Compound & Method & Remark & Estimated E_Tauc [eV] \\
\hline
a-Al0.59Ba0.24Ta0.17O1.052N0.332 & ML-r2SCAN with HSE06's shift & a learned potential made the glass; this method failed a lab check & 4.18 \\
a-Ta0.75Sr0.18Ca0.07O1.04N0.723 & ML-r2SCAN with HSE06's shift & a learned potential made the glass; this method failed a lab check & 3.41 \\
a-S32Sb10Sn6Te52 & ML-r2SCAN with HSE06's shift & a learned potential made the glass; this method failed a lab check & 0.61 \\
amorphous 52SiO2-45.9HfO2-2Bi2O3 (mol%) & ML-r2SCAN with HSE06's shift & a learned potential made the glass; this method failed a lab check & 5.46 \\
amorphous 84.4MgO-15.6P2O5 (mol%) & ML-r2SCAN with HSE06's shift & a learned potential made the glass; this method failed a lab check & 5.66 \\
amorphous Na81Zr19 oxide & ML-r2SCAN with HSE06's shift & a learned potential made the glass; this method failed a lab check & 3.81 \\
amorphous Hf45Y30Al19Zr6 oxide & ML-r2SCAN with HSE06's shift & a learned potential made the glass; this method failed a lab check & 5.52 \\
amorphous Sn85Sr15 oxide & ML-r2SCAN with HSE06's shift & a learned potential made the glass; this method failed a lab check & 2.48 \\
a-Si18Ga10Se72 & ML-r2SCAN with HSE06's shift & a learned potential made the glass; this method failed a lab check & 1.81 \\
a-In33S37Te30 & ML-r2SCAN with HSE06's shift & a learned potential made the glass; this method failed a lab check & 1.00 \\
a-Y26In23Se51 & ML-r2SCAN with HSE06's shift & a learned potential made the glass; this method failed a lab check & 1.77 \\
amorphous Al55Si27Hf18 oxide & ML-r2SCAN with HSE06's shift & a learned potential made the glass; this method failed a lab check & 6.09 \\
amorphous Hf54Ga46 oxide & ML-r2SCAN with HSE06's shift & a learned potential made the glass; this method failed a lab check & 4.95 \\
amorphous 32.5B2O3-38.4TiO2-29.1SiO2 (mol%) & ML-r2SCAN with HSE06's shift & a learned potential made the glass; this method failed a lab check & 4.67 \\
amorphous 71.9ZnO-16.7GeO2-4.2Ga2O3-7.3WO3 (mol%) & ML-r2SCAN with HSE06's shift & a learned potential made the glass; this method failed a lab check & 3.21 \\
amorphous 30.7Bi2O3-35.3TiO2-34PbO (mol%) & ML-r2SCAN with HSE06's shift & a learned potential made the glass; this method failed a lab check & 3.27 \\
amorphous Si68Co26Ca6 oxynitride with 50% N & ML-r2SCAN with HSE06's shift & a learned potential made the glass; this method failed a lab check & 3.87 \\
amorphous Sb27Se46S27 & ML-r2SCAN with HSE06's shift & a learned potential made the glass; this method failed a lab check & 1.32 \\
a-Hf0.36Y0.25La0.23Si0.16O1.302N0.305 & ML-r2SCAN with HSE06's shift & a learned potential made the glass; this method failed a lab check & 4.08 \\
amorphous Ti20As8Ba72 alloy & ML-r2SCAN with HSE06's shift & a learned potential made the glass; this method failed a lab check & 2.00 \\
amorphous 77.5SiO2-9.6B2O3-10.1GeO2-2.8Nb2O5 (mol%) & ML-r2SCAN with HSE06's shift & a learned potential made the glass; this method failed a lab check & 5.61 \\
amorphous Y54In28W18 oxide & ML-r2SCAN with HSE06's shift & a learned potential made the glass; this method failed a lab check & 4.14 \\
amorphous 90.8SiO2-7.1SrO-2Al2O3 (mol%) & ML-r2SCAN with HSE06's shift & a learned potential made the glass; this method failed a lab check & 7.16 \\
amorphous 45.3Al2O3-25.6Nb2O5-29.1SiO2 (mol%) & ML-r2SCAN with HSE06's shift & a learned potential made the glass; this method failed a lab check & 4.49 \\
amorphous Al46Ta35Si19 oxide & ML-r2SCAN with HSE06's shift & a learned potential made the glass; this method failed a lab check & 5.02 \\
amorphous 71.8ZrO2-28.2Nb2O5 (mol%) & ML-r2SCAN with HSE06's shift & a learned potential made the glass; this method failed a lab check & 4.33 \\
amorphous 52.7B2O3-29SiO2-18.3BaO (mol%) & ML-r2SCAN with HSE06's shift & a learned potential made the glass; this method failed a lab check & 7.04 \\
amorphous 78HfO2-12.8Nb2O5-9.1La2O3 (mol%) & ML-r2SCAN with HSE06's shift & a learned potential made the glass; this method failed a lab check & 4.51 \\
amorphous Ti25Ge15Ga60 & ML-r2SCAN with HSE06's shift & a learned potential made the glass; this method failed a lab check & 2.21 \\
a-Si36As17Se37Te10 & ML-r2SCAN with HSE06's shift & a learned potential made the glass; this method failed a lab check & 1.77 \\
amorphous 77.8SiO2-11.1P2O5-11.1WO3 (mol%) & ML-r2SCAN with HSE06's shift & a learned potential made the glass; this method failed a lab check & 4.88 \\
amorphous Hf75Zr13Zn12 oxide & ML-r2SCAN with HSE06's shift & a learned potential made the glass; this method failed a lab check & 5.29 \\